1. V₂WO₈ (P2₁/c, no. 14): ML-r2SCAN+U and HSE06 high-frequency dielectric constant 5.1
2. KRb3NpTe4Au2 (Cmcm): ML-DFT-r2SCAN κL (avg., isotopically pure, 300 K, r2SCAN-BTE) 0.5 W/(m K)
3. glassy Ta₀.₅₉Nb₀.₂₆Al₀.₁₅: ML-DFT-r2SCAN (remark: a learned potential made the glass) E_form 0.1 eV atom⁻¹
4. crystalline Hf3Pd on amorphous Al2O3: ML-DFT-r2SCAN (remark: a learned potential made the glass) unrelaxed work of separation 3.9 J/m2
5. Mo₂B(001) [I4/mcm] on top of Yb(100) [Fm3̄m]: ML-r2SCAN+rVV10 (remark: this method failed a lab check) ideal work of separation (W_sep) 2.7 J/m2
6. Ga₀.₂As₀.₂₆Te₀.₄₅Se₀.₀₉ glass: ML-r2SCAN+D3 (remark: a learned potential made the glass) predicted E_gap (excl. tail states) 1.2 eV
7. amorphous Ge33Sb31Te36: an ML model of a learned potential mass density 5.7 g/cc
8. V(110) contact to monolayer SnSe₂: ML-r2SCAN+rVV10 unrelaxed work of separation W_sep 6.9 J/m2
9. Cs₂KInBi₂ (Pccn, no. 56): ML-DFT-HSE06 predicted Eg 0.6 eV
10. AgPrSe₂ (I4₁/amd, no. 141): ML-DFT-HSE06 (remark: 4f levels left out) predicted Eg 1.5 eV
11. SiAlScOxNy glass (Si:Al:Sc = 71:25:4, O:N = 63:37): ML-DFT-HSE06 (remark: a learned potential made the glass) predicted band gap including tail states 4.3 eV
12. SrMn₄Al₆ (P2₁, no. 4): ML-r2SCAN+U shear elastic modulus 51 GPa
13. ordered ZnSe₀.₇₅S₀.₂₅ (R3m, no. 160), Eu_Zn defect: ML-DFT-HSE06 (remark: further charges may be stable) charge-state transition level (0/+) referenced to the VBM 0.6 eV
14. CaCdSe₂ (P4/nmm, no. 129): ML-DFT-HSE06 predicted Eg 1.8 eV
15. film of PdSi on CdTe(110): ML-r2SCAN with HSE06 band edges (remark: this method failed a lab check) Ec − EF at the interface 0.2 eV
16. As6O13(TeO3)2 (P63/m), Te on As's site, in the growth that favours it most: ML-r2SCAN+rVV10 with HSE06 band edges (remark: further charges may be stable) formation energy with the Fermi level at midgap 0.8 eV